# A fitted model's guesses for real and hypothetical materials (not simulated directly)

With ML-hybrid DFT (HSE06), we obtain for orthorhombic Cu₂CrKCsTe₄ (Pnma) an estimated bandgap of 0.00 eV.